InAs0.625Sb0.375/Zn0.25Cd0.75Se on In0.5625Al0.4375As(001); ML-HSE06 + SOC (remark: this method failed a lab check); valence band discontinuity ΔEv (positive if higher in InAs₀.₆₂₅Sb₀.₃₇₅) 1.4 eV
InₓAl₁₋ₓAs (x = 0.6875)/In₀.₅Al₀.₅As₀.₆₂₅Sb₀.₃₇₅ heterojunction (substrate: InP(001)); ML-HSE06 + SOC (remark: this method failed a lab check); valence band discontinuity ΔEv (positive if higher in In₀.₆₈₇₅Al₀.₃₁₂₅As) -0.4 eV